Surrogate-model predictions for possibly hypothetical materials (not first-principles results).

The (20-1) surface of Ta10Mo9 (C2/m) was studied in ML-r²SCAN, where its work function equals 4.29 eV.
Ca4Ge3Si(BO3)8 (P-1) was studied in ML-r²SCAN, where its mean linear thermal expansion at 300 K equals 6.1 ppm/K.